| Compound | Symmetry | Theory | Formation energy [eV/atom] |
|---|---|---|---|
| Ba₃MgIrO₆ | R-3c | ML-r2SCAN | -2.45 |